U4TlTe8H4Pb3O32 (space group P21/c) by ML-r2SCAN => κ$_{L}$ (avg., isotopically pure, 300 K, r2SCAN-BTE) 0.85 W/m·K
Ca2BeN2 (space group I4/mmm) by ML-r2SCAN => κ$_{L}$ (avg., isotopically pure, 300 K, r2SCAN-BTE) 16.1 W/m·K
GaSiS (space group Pmn2$_{1}$, orthorhombic) by ML-r2SCAN+rVV10 => κ$_{L}$ (avg., isotopically pure, 300 K, r2SCAN-BTE) 22.0 W/m·K
CsNpO$_{4}$ (space group Cm, monoclinic), at 300 K by ML-r2SCAN => isotopically pure lattice thermal conductivity 1.73 W/m·K
BCl2KO3Zn2 (space group R-3m), at T = 300 K by ML-r2SCAN => isotopically pure lattice thermal conductivity 1.46 W/m·K
PbMnGeO$_{4}$ (space group Pnma, orthorhombic), temperature: 300 by ML-r2SCAN => κ$_{L}$ (avg., isotopically pure, 300 K, r2SCAN-BTE) 1.75 W/m·K
HgCdSeS (space group R3m, rhombohedral) by ML-r2SCAN+rVV10 => κ$_{L}$ (avg., isotopically pure, 300 K, r2SCAN-BTE) 1.03 W/m·K
Pb2Mg(BO3)2 (space group C2/c), at 300 K by ML-r2SCAN => isotopically pure lattice thermal conductivity 1.71 W/m·K
PdSiSe3 (space group P4/m), at 300 K by ML-r2SCAN => isotopically pure lattice thermal conductivity 8.5 W/m·K
LiLu2AgBe8S12 (space group P-1) by ML-r2SCAN => κ$_{L}$ (avg., isotopically pure, 300 K, r2SCAN-BTE) 1.99 W/m·K
Ba2La2Sn2O9 (space group P21/c), temperature: 300 by ML-r2SCAN => κ$_{L}$ (avg., isotopically pure, 300 K, r2SCAN-BTE) 1.68 W/m·K
Pb3Ge10Se10S3 (space group R3), temperature: 300 by ML-r2SCAN+rVV10 => κ$_{L}$ (avg., isotopically pure, 300 K, r2SCAN-BTE) 0.98 W/m·K